- In₆Sn₃SbAu₁₄ [No. 164]: ML-DFT-r2SCAN interband ε_2 at 2 eV 16.9
- MgSi₅Sb₄ [No. 139]: ML-r²SCAN+rVV10 single-crystal elastic constant C44 19.8 GPa